Properties predicted by machine learning.

ML-r2SCAN run on LiTlO2 [I41/amd, no. 141], temp. 300 K finished: lattice thermal conductivity in 100 nm grains = 1.59 W/(m K)
ML-r2SCAN run on BiZnNbO6 [Cm, no. 8], temp. 300 K finished: lattice thermal conductivity in 100 nm grains = 2.24 W/(m K)
ML-r2SCAN+rVV10 run on Cu2HgSiTe3Se [Cm, no. 8], temp. 300 K finished: lattice thermal conductivity in 100 nm grains = 1.00 W/(m K)
ML-r2SCAN run on ZnAl4As4Se [Pm, no. 6], temp. 300 K finished: lattice thermal conductivity in 100 nm grains = 8.3 W/(m K)
ML-r2SCAN run on YS2 [P21/c, no. 14], temp. 300 K finished: lattice thermal conductivity in 100 nm grains = 2.35 W/(m K)
ML-r2SCAN run on Tb4N2S3 [C2/m], at 300 K finished: lattice thermal conductivity in 100 nm grains = 5.0 W/(m K)
ML-r2SCAN+rVV10 run on VMo3Te8 [P-6m2, no. 187], temp. 300 K finished: lattice thermal conductivity in 100 nm grains = 7.2 W/(m K)
ML-r2SCAN+U run on Mg6V3Ni6O13 [P-3m1, no. 164], temp. 300 K finished: lattice thermal conductivity in 100 nm grains = 9.7 W/(m K)
ML-r2SCAN run on CsZnAsO4 [P21/c], at 300 K finished: lattice thermal conductivity in 100 nm grains = 0.64 W/(m K)
ML-r2SCAN run on Ba3Sb5H9O18 [P21, no. 4], temp. 300 K finished: lattice thermal conductivity in 100 nm grains = 1.03 W/(m K)
ML-r2SCAN+rVV10 run on PmO(NO3) [Pcca, no. 54], temp. 300 K finished: lattice thermal conductivity in 100 nm grains = 2.01 W/(m K)
ML-r2SCAN run on Rb2SiO3 [P21/c, no. 14], temp. 300 K finished: lattice thermal conductivity in 100 nm grains = 0.79 W/(m K)
ML-r2SCAN run on ordered Ta0.5Nb0.5SiN3 [Cm, no. 8], temp. 300 K finished: lattice thermal conductivity in 100 nm grains = 13.3 W/(m K)
ML-r2SCAN run on Mg2MnZn6Ge3O12 [R-3], at 300 K finished: lattice thermal conductivity in 100 nm grains = 3.77 W/(m K)
ML-r2SCAN+U run on RbMnO2 [P4/nmm, no. 129], temp. 300 K finished: lattice thermal conductivity in 100 nm grains = 4.4 W/(m K)
ML-r2SCAN run on YLaO3 [C2/c, no. 15], temp. 300 K finished: lattice thermal conductivity in 100 nm grains = 2.60 W/(m K)